Estimated by a model fitted to DFT

crystal  functional  remark  result
TiRu (111)/LiTl (111)  estimated r2SCAN+rVV10  -  work per unit area to separate the interface into two free surfaces 2.73 J/m²
TaO₂ (100)/Pd₂Si (112̄1)  estimated r2SCAN+rVV10  -  work per unit area to separate the interface into two free surfaces 1.3 J/m²
P63/mmc Zn(0001) on P63/mmc Os(0001)  estimated r2SCAN+rVV10  -  work per unit area to separate the interface into two free surfaces 3.23 J/m²
I41md TaAs(103) on Fm-3m Ac(111)  estimated r2SCAN+rVV10  -  work per unit area to separate the interface into two free surfaces 2.44 J/m²
ScPt (111)/ZrTe₅ (010)  estimated r2SCAN+rVV10  -  work per unit area to separate the interface into two free surfaces 1.54 J/m²
Ti₃O (0001)/Cu₃Au (100)  estimated r2SCAN+rVV10  -  work per unit area to separate the interface into two free surfaces 4.42 J/m²
I4/mmm TiAl3(101) on Pnma PtSi(101)  estimated r2SCAN+rVV10  -  work per unit area to separate the interface into two free surfaces 3.3 J/m²
Pnma PbCl2(100) on Fm-3m PbSe(110)  estimated r2SCAN+rVV10  -  work per unit area to separate the interface into two free surfaces 0.28 J/m²
BaAgP (112̄0)/MgAl₂O₄ (110)  estimated r2SCAN+rVV10  -  work per unit area to separate the interface into two free surfaces 1.22 J/m²
Fm-3m Co2MnGa(100) on Fm-3m Ag(110)  estimated r2SCAN+rVV10  -  work per unit area to separate the interface into two free surfaces 2.88 J/m²
Os (0001) deposited on Sr-terminated SrHfO₃ (101)  estimated r2SCAN+rVV10  this method failed a lab check: a work of adhesion's change between two substrates  reversible work per unit area to separate the interface into two free surfaces 0.87 J/m²
P63/mmc CuS(0001) on P63/mmc Li3P(0001)  estimated r2SCAN+rVV10  this method failed a lab check: work of separation  work per unit area to separate the interface into two free surfaces 1.29 J/m²